Learned estimates of DFT results for materials that may not exist (not calculations).

Compound, Symmetry, System, Functional, Result
monoclinic CuSi2, "Cm, #8", (001) surface, ML-DFT-r2SCAN, work function 4.7 eV
Sm2Si2O7, P-1, -, ML-DFT-HSE06, static εr 13